Estimates for ideal, clean interfaces

With ML-predicted r²SCAN+rVV10, we obtain for the tetragonal Ta$_2$B(001)/cubic CrN(100) interface (remark: this method failed a lab check: work of separation) a work of separation of 3.22 J/m².

With ML-predicted r²SCAN+rVV10, we obtain for the hexagonal WC(10-10)/orthorhombic SrZrO$_3$(010) interface (remark: this method failed a lab check: work of separation) a work of separation of 1.5 J/m².

Calculations on the hexagonal Pt$_2$Ge(10-11)/cubic TaN(100) interface with ML-predicted r²SCAN+rVV10 yield a work of separation of 2.54 J/m².

With ML-predicted r²SCAN+rVV10, we obtain for the cuprite Cu$_2$O(111)/rhombohedral Bi$_2$Te$_3$(0001) interface a work of separation of 0.62 J/m².